Machine-learning estimates, not calculations

ML-predicted DFT-r2SCAN run on GaAs, Li–vacancy pair moving on the Ga sublattice, q = -5 finished: migration barrier = 1.76 eV
ML-estimated DFT-HSE06 run on ZnTe, interstitial W diffusion, q = +1 finished: migration barrier = 1.18 eV
ML-estimated DFT-r2SCAN run on ZnSe, W–vacancy pair moving on the Zn sublattice, q = -1 finished: migration barrier = 1.84 eV
ML-estimated DFT-r2SCAN run on In₂O₃ (Ia-3, No. 206), interstitial Ge diffusion, bixbyite, q = +2 finished: migration barrier = 1.39 eV
ML-DFT-r2SCAN run on ZrN (Fm-3m, No. 225), Sr–vacancy pair moving on the Zr sublattice, rock-salt finished: migration barrier = 3.59 eV
surrogate DFT-r2SCAN run on GeO₂ (P4₂/mnm, No. 136), interstitial As diffusion, rutile, q = +3 finished: migration barrier = 2.12 eV
ML-DFT-r2SCAN run on ordered In₀.₅Ga₀.₅As (P-4m2, No. 115), interstitial Ti diffusion, ordered zinc-blende, q = +4 finished: migration barrier = 1.5 eV
surrogate DFT-r2SCAN run on HfO₂ (Pca2₁, No. 29), interstitial Fe diffusion, polar orthorhombic, q = 0 finished: migration barrier = 1.55 eV
ML-predicted DFT-HSE06 run on ZrO2 (P42/nmc), Ti migration by the interstitial mechanism, tetragonal, charge +2 finished: migration barrier = 2.25 eV
estimated DFT-r2SCAN run on CoSi₂ (Fm-3m, No. 225), Li–vacancy pair moving on the Si sublattice, fluorite-type finished: migration barrier = 1.7 eV
ML-predicted DFT-r2SCAN run on TiO₂ (P4₂/mnm, No. 136), interstitial F diffusion, rutile, q = -1 finished: migration barrier = 0.61 eV
estimated DFT-r2SCAN run on Ge (Fd-3m), Ru migration by the interstitial mechanism, diamond-cubic, charge +1 finished: migration barrier = 0.58 eV
estimated DFT-r2SCAN run on ZnS (F-43m, No. 216), interstitial Ge diffusion, zinc-blende, q = +2 finished: migration barrier = 0.89 eV
ML-predicted DFT-HSE06 run on CaF₂ (Fm-3m, No. 225), interstitial S diffusion, fluorite-type, q = +2 finished: migration barrier = 1.27 eV
ML-predicted DFT-HSE06 run on Sc₂O₃ (Ia-3, No. 206), interstitial Pt diffusion, bixbyite, q = 0 finished: migration barrier = 1.58 eV
ML-predicted DFT-HSE06 run on Y2O3 (Ia-3), N migration by the interstitial mechanism, bixbyite, charge -1 finished: migration barrier = 1.56 eV